W (space group Im-3m), dilute Pt solute by ML-r²SCAN -> heat of solution from its element 0.93 eV